| Compound | Symmetry | Method | Refractive index at long wavelengths |
|---|---|---|---|
| Lu3InN4 | P2/c, No. 13 | ML-r²SCAN shifted to the HSE06 gap | 2.75 |
| Tl2SOF4 | Cmcm | ML-r²SCAN+rVV10 shifted to the HSE06 gap | 1.83 |
| Nb3SeCl7 | P3m1 | ML-r²SCAN+rVV10 shifted to the HSE06 gap | 2.54 |
| RbSrHgSb | F-43m, No. 216 | ML-r²SCAN+rVV10 shifted to the HSE06 gap | 3.67 |
| SrAl2SnS6 | P1, No. 1 | ML-r²SCAN shifted to the HSE06 gap | 2.22 |
| CdZn2F6 | P-31m, No. 162 | ML-r²SCAN+U shifted to the HSE06 gap | 1.516 |
| K4BaP2 | Pna21, No. 33 | ML-r²SCAN+rVV10 shifted to the HSE06 gap | 2.48 |
| TlGa3Cl8 | C2/m, No. 12 | ML-r²SCAN+rVV10 shifted to the HSE06 gap | 1.81 |
| C8H8ClF9Nd | P-1, No. 2 | ML-r²SCAN+rVV10 shifted to the HSE06 gap | 1.592 |
| O14H8AgN5 | C2/c, No. 15 | ML-r²SCAN+rVV10 shifted to the HSE06 gap | 1.70 |
| NbO2Cl | C2/c, No. 15 | ML-r²SCAN shifted to the HSE06 gap | 2.17 |
| Cs2Mg6CrCl14F3 | P-1, No. 2 | ML-r²SCAN+U+rVV10 shifted to the HSE06 gap | 1.63 |